Within ML-r2SCAN, an amorphous SiO2/HfO2 gate stack with 50% Ho–50% In oxide dipole layer (remark: a learned potential made the glass; this method failed a lab check; the HfO2 is largely crystalline) is found to have a threshold shift of -0.225 V.

Within ML-r2SCAN, an amorphous SiO2/HfO2 gate stack with 75% Tm–25% Sr oxide dipole layer (remark: a learned potential made the glass; this method failed a lab check; the HfO2 is largely crystalline) is found to have a threshold shift of -0.514 V.

Within ML-r2SCAN, an amorphous SiO2/HfO2 gate stack with 50% La–50% Nb oxide dipole layer (remark: a learned potential made the glass; this method failed a lab check; the HfO2 is largely crystalline) is found to have a threshold shift of -0.374 V.

amorphous SiO2/HfO2 with an oxide layer of 75% Po and 25% U was studied in ML-r2SCAN (remark: a learned potential made the glass; this method failed a lab check; the HfO2 is largely crystalline), where its threshold shift equals -0.789 V.

Within ML-r2SCAN, an amorphous SiO2/HfO2 gate stack with 50% Ca–50% Hg oxide dipole layer (remark: a learned potential made the glass; this method failed a lab check; the HfO2 is largely crystalline) is found to have a threshold shift of -0.910 V.

amorphous SiO2/HfO2 with an oxide layer of Ho, at 10.9×10¹⁴ cations/cm² was studied in ML-r2SCAN (remark: a learned potential made the glass; this method failed a lab check; the HfO2 is largely crystalline), where its threshold shift equals -0.340 V.

Within ML-r2SCAN, an amorphous SiO2/HfO2 gate stack with 75% Pb–25% Ag oxide dipole layer (remark: a learned potential made the glass; this method failed a lab check; the HfO2 is largely crystalline) is found to have a threshold shift of -0.926 V.

Within ML-r2SCAN, an amorphous SiO2/HfO2 gate stack with 75% Mg–25% Th oxide dipole layer (remark: a learned potential made the glass; this method failed a lab check; the HfO2 is largely crystalline) is found to have a threshold shift of -0.344 V.

an amorphous SiO2/HfO2 gate stack with 75% Sc–25% Yb oxide dipole layer was studied in ML-r2SCAN (remark: a learned potential made the glass; this method failed a lab check; the HfO2 is largely crystalline), where its threshold shift equals -0.136 V.

amorphous SiO2/HfO2 with an oxide layer of 75% Pb and 25% Na was studied in ML-r2SCAN (remark: a learned potential made the glass; this method failed a lab check; the HfO2 is largely crystalline), where its threshold shift equals -1.137 V.

Within ML-r2SCAN, an amorphous SiO2/HfO2 gate stack with 50% La–50% U oxide dipole layer (remark: a learned potential made the glass; this method failed a lab check; the HfO2 is largely crystalline) is found to have a threshold shift of -0.327 V.

amorphous SiO2/HfO2 with an oxide layer of 50% La and 50% Sc was studied in ML-r2SCAN (remark: a learned potential made the glass; this method failed a lab check; the HfO2 is largely crystalline), where its threshold shift equals -0.418 V.

an amorphous SiO2/HfO2 gate stack with 50% B–50% Nd oxide dipole layer was studied in ML-r2SCAN (remark: a learned potential made the glass; this method failed a lab check; the HfO2 is largely crystalline), where its threshold shift equals -0.398 V.

amorphous SiO2/HfO2 with an oxide layer of 75% Pm and 25% B was studied in ML-r2SCAN (remark: a learned potential made the glass; this method failed a lab check; the HfO2 is largely crystalline), where its threshold shift equals -0.450 V.

an amorphous SiO2/HfO2 gate stack with 75% V–25% Ca oxide dipole layer was studied in ML-r2SCAN (remark: a learned potential made the glass; this method failed a lab check; the HfO2 is largely crystalline), where its threshold shift equals -0.361 V.

Within ML-r2SCAN, an amorphous SiO2/HfO2 gate stack with 75% Yb–25% Nd oxide dipole layer (remark: a learned potential made the glass; this method failed a lab check; the HfO2 is largely crystalline) is found to have a threshold shift of -0.349 V.

an amorphous SiO2/HfO2 gate stack with 75% Ti–25% Sr oxide dipole layer was studied in ML-r2SCAN (remark: a learned potential made the glass; this method failed a lab check; the HfO2 is largely crystalline), where its threshold shift equals -0.395 V.

amorphous SiO2/HfO2 with an oxide layer of 75% V and 25% Nb was studied in ML-r2SCAN (remark: a learned potential made the glass; this method failed a lab check; the HfO2 is largely crystalline), where its threshold shift equals -0.245 V.

Within ML-r2SCAN, an amorphous SiO2/HfO2 gate stack with 75% Ac–25% Ti oxide dipole layer (remark: a learned potential made the glass; this method failed a lab check; the HfO2 is largely crystalline) is found to have a threshold shift of -0.493 V.

the a-SiO2/a-HfO2 interface with Ge–Nb oxide interlayer (cation ratio 50:50, total cation dose 10.9×10¹⁴ cm⁻²) was studied in ML-r2SCAN (remark: a learned potential made the glass; this method failed a lab check; the HfO2 is largely crystalline), where its threshold shift equals -0.155 V.

Within ML-r2SCAN, an amorphous SiO2/HfO2 gate stack with 75% Sr–25% Ag oxide dipole layer (remark: a learned potential made the glass; this method failed a lab check; the HfO2 is largely crystalline) is found to have a threshold shift of -1.247 V.

Within ML-r2SCAN, amorphous SiO2/HfO2 with an oxide layer of Rb, at 10.9×10¹⁴ cations/cm² (remark: a learned potential made the glass; this method failed a lab check; the HfO2 is largely crystalline) is found to have a threshold shift of -2.192 V.

an amorphous SiO2/HfO2 gate stack with 75% Ba–25% P oxide dipole layer was studied in ML-r2SCAN (remark: a learned potential made the glass; this method failed a lab check; the HfO2 is largely crystalline), where its threshold shift equals -1.179 V.

an amorphous SiO2/HfO2 gate stack with 75% Al–25% Mo oxide dipole layer was studied in ML-r2SCAN (remark: a learned potential made the glass; this method failed a lab check; the HfO2 is largely crystalline), where its threshold shift equals 0.130 V.

an amorphous SiO2/HfO2 gate stack with 50% Al–50% Pr oxide dipole layer was studied in ML-r2SCAN (remark: a learned potential made the glass; this method failed a lab check; the HfO2 is largely crystalline), where its threshold shift equals -0.328 V.

Within ML-r2SCAN, amorphous SiO2/HfO2 with an oxide layer of 75% Dy and 25% Lu (remark: a learned potential made the glass; this method failed a lab check; the HfO2 is largely crystalline) is found to have a threshold shift of -0.346 V.

Within ML-r2SCAN, an amorphous SiO2/HfO2 gate stack with 75% Sn–25% Ti oxide dipole layer (remark: a learned potential made the glass; this method failed a lab check; the HfO2 is largely crystalline) is found to have a threshold shift of -0.071 V.

an amorphous SiO2/HfO2 gate stack with 75% Na–25% Eu oxide dipole layer was studied in ML-r2SCAN (remark: a learned potential made the glass; this method failed a lab check; the HfO2 is largely crystalline), where its threshold shift equals -1.346 V.

Within ML-r2SCAN, an amorphous SiO2/HfO2 gate stack with 50% Po–50% Th oxide dipole layer (remark: a learned potential made the glass; this method failed a lab check; the HfO2 is largely crystalline) is found to have a threshold shift of -0.785 V.

Within ML-r2SCAN, an amorphous SiO2/HfO2 gate stack with 75% B–25% Sc oxide dipole layer (remark: a learned potential made the glass; this method failed a lab check; the HfO2 is largely crystalline) is found to have a threshold shift of -0.187 V.

an amorphous SiO2/HfO2 gate stack with 75% La–25% Pb oxide dipole layer was studied in ML-r2SCAN (remark: a learned potential made the glass; this method failed a lab check; the HfO2 is largely crystalline), where its threshold shift equals -0.739 V.

Within ML-r2SCAN, amorphous SiO2/HfO2 with an oxide layer of Al, at 10.9×10¹⁴ cations/cm² (remark: a learned potential made the glass; this method failed a lab check; the HfO2 is largely crystalline) is found to have a threshold shift of 0.200 V.